# Predictions of a model fitted to DFT for known or invented materials (not first-principles results)

Task: estimate the ML-DFT-r2SCAN result for amorphous Ni88Zr12 (remark: a learned potential made the glass).
Answer: per-atom formation energy -0.09 eV per atom

Task: estimate the ML-DFT-r2SCAN result for In0.67Ge0.18W0.15O1.81 glass (remark: a learned potential made the glass).
Answer: DC dielectric constant 14.8